Output of a DFT surrogate for known or invented materials (not simulated directly).

With ML-r2SCAN, we obtain for 65.3HfO2-29.5SiO2-5.3Ta2O5 glass (mol%) (remark: a learned potential made the glass) a low-frequency dielectric constant of 13.0.